Approximate values from a learned model for materials that may not exist (not simulated directly).

a solid solution of bromine in iridium at a temperature of 650 K was studied in ML-DFT (r2SCAN), where its free energy of grain boundary segregation equals -1.78 eV.
a solid solution of cadmium in iridium at a temperature of 800 K was studied in ML-DFT (r2SCAN), where its free energy of grain boundary segregation equals -0.79 eV.
Ba in Co at 700 K was studied in ML-DFT (r2SCAN), where its free energy of grain boundary segregation equals -2.20 eV.
a solid solution of yttrium in titanium at a temperature of 850 K was studied in ML-DFT (r2SCAN), where its free energy of grain boundary segregation equals -0.25 eV.
a solid solution of carbon in molybdenum at a temperature of 900 K was studied in ML-DFT (r2SCAN), where its free energy of grain boundary segregation equals -2.19 eV.
H in an hcp Co matrix (T = 500 K) was studied in ML-DFT (r2SCAN), where its free energy of grain boundary segregation equals -0.18 eV.
a solid solution of potassium in gold at a temperature of 400 K was studied in ML-DFT (r2SCAN), where its free energy of grain boundary segregation equals -1.05 eV.
Within ML-DFT (r2SCAN), N in Al at 850 K is found to have a free energy of grain boundary segregation of -0.32 eV.
Within ML-DFT (r2SCAN), a solid solution of sulfur in copper at a temperature of 850 K is found to have a free energy of grain boundary segregation of -0.93 eV.
a solid solution of tellurium in nickel at a temperature of 550 K was studied in ML-DFT (r2SCAN), where its free energy of grain boundary segregation equals -0.93 eV.
a solid solution of technetium in silver at a temperature of 850 K was studied in ML-DFT (r2SCAN), where its free energy of grain boundary segregation equals -0.03 eV.
Ba in Pd at 400 K was studied in ML-DFT (r2SCAN), where its free energy of grain boundary segregation equals -1.51 eV.